Machine-learning estimates, not calculations

monoclinic HfO2, single Na atom replacing Hf as a nearest neighbour of a single Ba atom replacing Hf / ML-estimated HSE06 (remark: shallow levels aren't counted) / thermodynamic charge transition level (-3/-5) from the valence band 2.68 eV
tetragonal SrTiO3 (I4/mcm), Ta on Ti's site next to interstitial vanadium (V, which isn't a vacancy) / ML-estimated hybrid DFT (HSE06) (remark: shallow levels aren't counted) / ε(2+/+) − Ev 2.98 eV
germanium, nearest-neighbour pair of Al at a site normally held by Ge and a single N interstitial / ML-predicted HSE06 (remark: shallow levels aren't counted) / 0/-1 ionization level above the VBM 0.72 eV
bixbyite In2O3 (Ia-3), Ag occupying one In site in the first coordination shell of the C_O substitutional defect / ML-predicted HSE06 (remark: shallow levels aren't counted) / thermodynamic +4/+2 level above the valence band 1.65 eV
wurtzite AlN (P63mc), S substituting for N paired with Ta substituting for Al / ML-estimated HSE06 (remark: shallow levels aren't counted) / position of the 0/-1 level above the VBM 4.9 eV
rhombohedral LaAlO3 (R-3c), complex of a vacancy on the La sublattice and the C-on-O substitution at nearest-neighbour separation / ML-predicted HSE06 (remark: shallow levels aren't counted) / ε(-4/-5) above the valence band maximum 4.03 eV
zinc-blende ZnTe, substitutional N on the Te sublattice paired with W at a Zn site / ML-HSE06 (remark: shallow levels aren't counted) / thermodynamic charge transition level (+1/0) from the valence band 0.94 eV
bulk 2H-MoS2, nearest-neighbor pair of a Nb_Mo substitution and substitutional In on the Mo sublattice / estimated HSE06 (remark: shallow levels aren't counted) / location of ε(-1/-2) above the valence band edge 0.34 eV
hexagonal La2O3, Mo_La substitution beside substitutional C on the O sublattice / ML-HSE06 (remark: shallow levels aren't counted) / transition level above valence band (-2/-3) 4.61 eV
BN (F-43m), Se_N substitutional defect adjacent to a single O atom replacing N / ML-HSE06 (remark: shallow levels aren't counted) / position of the +2/0 level above the VBM 4.17 eV
HfZrO4 (Pc), 1NN complex of substitutional N on the O site with Ba occupying one Zr site, an ordered alloy / ML-estimated HSE06 (remark: shallow levels aren't counted) / energy of the +1/0 transition above the valence band top 2.17 eV
4H-SiC, 1NN complex of a single Cu interstitial with F occupying one C site / ML-predicted HSE06 (remark: shallow levels aren't counted) / transition level for +4/+2 relative to the VBM 0.16 eV
cubic Y2O3, Hf substituting for Y next to Sc substituting for Y / ML-estimated HSE06 (remark: shallow levels aren't counted) / transition level above valence band (+2/+1) 0.34 eV
C (Fd-3m), Au at a site normally held by C paired with a single Ag atom replacing C at nearest-neighbour distance / ML-HSE06 (remark: shallow levels aren't counted) / -1/-2 ionization level above the VBM 3.26 eV
wurtzite GaN, nearest-neighbour pair of one Co atom in an interstitial position and the Zr-on-Ga substitution / ML-predicted HSE06 (remark: shallow levels aren't counted) / energy of the +1/0 transition above the valence band top 3.09 eV
β-Si3N4, substitutional Re on the Si sublattice paired with a Te_N substitution / ML-estimated HSE06 (remark: shallow levels aren't counted) / transition level above valence band (-2/-3) 5.71 eV